# Predictions of a model fitted to DFT for real and hypothetical materials

amorphous Zr68Nb21Te11 oxide; ML-r2SCAN+rVV10 (remark: a learned potential made the glass); formation energy -3.20 eV per atom
melt-quenched amorphous Sn<sub>0.42</sub>In<sub>0.24</sub>Hf<sub>0.2</sub>Zn<sub>0.14</sub>O<sub>x</sub>; ML-r2SCAN+rVV10 (remark: a learned potential made the glass); formation energy -2.17 eV per atom